Q: What does ML-r²SCAN, from the Fermi surface give for AuIn4Tl2Se9 (P-42m)?
A: The ⟨ħω_p⟩ is 1.50 eV.

Q: What does ML-HSE06+SOC give for the InAlP (In content 25%)/SiGe (Ge content 53.125%) interface, strained to Ge (110) (remark: this method failed a lab check)?
A: The VBM of In0.25Al0.75P relative to Si0.46875Ge0.53125 is -1.10 eV.

Task: estimate the ML-DFT (r2SCAN) result for Sn2In4Y6La3 (P4/mbm).
Answer: bare plasma frequency ω_pl 1.65 eV

Q: What does ML-r²SCAN+rVV10 with HSE06 band edges give for P21/c LaTaO4(001) on F-43m AlP(110)?
A: The VBM of LaTaO4 relative to AlP is -2.77 eV.